Estimates only: a machine-learned model predicted what each named method would give, and no value below is a calculation or measurement. Some random noise has been added.

We report the ML-estimated DFT-r2SCAN segregation energy per atom (most stable interface position minus a position inside the semiconductor) for gallium substituting for Ge placed at the TiSi2-on-Ge(001) interface (remark: an idealized interface) as about -0.8 eV.
ML-estimated DFT-r2SCAN puts the interfacial segregation energy (energy at the preferred interface site, taking the semiconductor interior as zero) for the TiIr/Si(110) heterointerface hosting a substitutional aluminum atom (remark: an idealized interface) at -1.6 eV.
Evaluating the interface segregation energy (referenced to the dopant inside the semiconductor, negative if the best interface site attracts it) for the Pt2Si/Si(111) interface with the Na_i defect (remark: an idealized interface) with ML-estimated DFT-r2SCAN gives about -1.29 eV.
ML-estimated DFT-r2SCAN | interstitial nickel in the interfacial region of Ni2Ge (Co2Si type)/Ge(001) (remark: an idealized interface) | interface segregation energy (referenced to the dopant inside the semiconductor, negative if the best interface site attracts it) | about -1.7 eV
ML-estimated DFT-r2SCAN | one copper atom in an interstitial position located at the Si(110)/ZrMo2 boundary (remark: an idealized interface) | segregation energy (minimum dopant energy over interface sites minus its energy within the semiconductor) | -2.0 eV
For tellurium occupying one Si site at the interface of Er (hcp) on Si(001) (remark: an idealized interface), the segregation energy (minimum dopant energy over interface sites minus its energy within the semiconductor) at the ML-estimated DFT-r2SCAN level of theory is -3.55 eV.
At the ML-estimated DFT-r2SCAN level, the dopant segregation energy (positive if the dopant prefers the semiconductor interior to every interface site) for a single antimony atom replacing Si at an interface site in the Re/Si(110) stack (remark: an idealized interface) is -0.96 eV.
Modelling the Na/Si(110) interface with an extra hydrogen atom between lattice sites (remark: an idealized interface) with ML-estimated DFT-r2SCAN, one finds that the interface segregation energy (lowest-energy interface site minus semiconductor bulk site) is -1.9 eV.
In ML-estimated DFT-r2SCAN, the segregation energy per dopant atom associated with sulfur at an interstitial site at an interface site in the PdTe/Si(111) stack (remark: an idealized interface) is about -2.86 eV.
The ML-estimated DFT-r2SCAN prediction for the segregation energy per dopant atom of an interstitial tungsten atom at the interface that Si(001) forms with Sc0.9Al0.1O1.5 (remark: an idealized interface; a learned potential made the glass) is 0.5 eV.
As for an extra chromium atom between lattice sites located at the Si(110)/Sb boundary (remark: an idealized interface), the bulk-to-interface transfer energy (dopant energy at the best interface site minus that in the semiconductor) with ML-estimated DFT-r2SCAN comes out at about -0.1 eV.
The table lists the ML-estimated DFT-r2SCAN bulk-to-interface transfer energy (dopant energy at the best interface site minus that in the semiconductor) for selenium on a host lattice site placed at the Mo-on-Si(001) interface (remark: an idealized interface) as about -1.1 eV.
Result for the Cr/Ge(001) heterointerface hosting an extra oxygen atom between lattice sites (remark: an idealized interface), ML-estimated DFT-r2SCAN level, dopant segregation energy (positive if the dopant prefers the semiconductor interior to every interface site): about -1.4 eV.
